Surrogate-model predictions

crystal & theory & work of separation [J/m²] \\
\hline
kagome CoSn(0001) with a 1T-PtTe2(0001) overlayer & surrogate r2SCAN+rVV10 & 1.47 \\